In place of calculations or measurements, all entries below give a machine-learned model's estimate of what the named method would yield. Some random noise has been added.

For reference, the estimated r2SCAN meta-GGA segregation energy (negative when the best interface site is more stable than a site inside the semiconductor) for a substitutional Sn atom where a-Hf0.9Si0.1O1.45N0.36 meets SiGe(001) (remark: an idealized interface; a learned potential made the glass) is -0.1 eV.
As for the vanadium digermanide (CrSi2 type)/SiGe(001) interface with interstitial B (remark: an idealized interface), the segregation energy with estimated r2SCAN meta-GGA comes out at -3.5 eV.
For the interstitial trapping energy for diamond-cubic Ge (Fd-3m) containing one Co atom in an interstitial position attached to a dopant-vacancy complex of composition As2V (remark: all defects neutral), the estimated HSE06 hybrid DFT value is about 3.5 eV.
The defect-pair binding energy that estimated HSE06 hybrid DFT assigns to the first-neighbour pair formed by the As-on-Mo substitution and B substituting for Mo in molybdenum diselenide monolayer (remark: all defects neutral) is 1.5 eV.
For V_B–Ni_B in hexagonal BN, estimated HSE06 hybrid DFT gives the binding energy (positive if they attract) (between neutral defects) as 3.5 eV.
This section concerns an interstitial Nb atom at the interface of silicon(110) with an overlayer of lanthanum (remark: an idealized interface), whose segregation energy per dopant atom in estimated r2SCAN meta-GGA is about -1.7 eV.
The estimated r2SCAN+rVV10 number for the separation energy per unit area (after relaxation, impurity kept on the side that minimizes the energy) of the AgMg(110)-on-Mg-terminated magnesium diboride (0001) (aluminium diboride structure) interface carrying 0.42 ML of Si (remark: this method has passed no lab check, and failed one on pairs that react) is about 1.93 J/m².
When the silver(111)/lanthanum indate (010) (orthorhombic perovskite structure) stack with Si at a dose of 9.8e14 cm^-2 between the layers (remark: this method failed a lab check: a work of adhesion's change between two substrates) is treated with estimated r2SCAN+rVV10, the relaxed adhesion energy (work per area to split the interface, minimized over which surface keeps the impurity) is about 1.2 J/m².
At the estimated HSE06 hybrid DFT level, the pair binding energy for neutral pair from neutral constituents (energy cost of separating the pair) for Br on S's site next to Hf on W's site in 2H-WS2 (P63/mmc) is 1.9 eV.
For the iridium(001)/ruthenium dioxide (110) (rutile structure) stack with 10.2 atoms/nm² of Ti between the layers (remark: not checked against measurements), we find the estimated r2SCAN meta-GGA relaxed work of adhesion to be 4.1 J/m².
For a single Au interstitial at an interface site in the rhenium/silicon(001) stack (remark: an idealized interface), estimated r2SCAN meta-GGA gives the segregation energy as about -3.6 eV.
Estimated r2SCAN meta-GGA | the Al-on-Si substitution in the interfacial region of copper (fcc)/SiGe(110) (remark: an idealized interface) | best-site segregation energy (interface minus semiconductor interior) | -1.0 eV
Within the estimated r2SCAN meta-GGA approximation, the interfacial work of separation for cobalt monosilicide (110) (FeSi structure) coated with copper(001), with 12.9 atoms of Mg per square nanometre at the boundary (remark: not checked against measurements) takes the value 2.27 J/m².
Method: estimated HSE06 hybrid DFT; property: binding energy (positive if they attract) (between neutral defects); structure: the Br(O)-Se(O) complex in HfO2 (hafnium oxide) (Pca2_1); value: about -0.2 eV.
